Learned estimates of DFT results for possibly hypothetical materials (not simulated directly)

As₂Cr₂Mn in No. 44 / ML-r2SCAN+rVV10 / cohesive energy with spin-orbit coupling 3.67 eV/atom
AuBa₇GeN₃Pt in No. 123 / ML-r2SCAN+rVV10 / cohesive energy with spin-orbit coupling 4.06 eV/atom
Ca2IrZn16 in R3m / ML-r²SCAN / cohesive energy with spin-orbit coupling 2.05 eV/atom
Bi₄CaFr₄Sr₃ in No. 6 / ML-r2SCAN+rVV10 / cohesive energy with spin-orbit coupling 2.42 eV/atom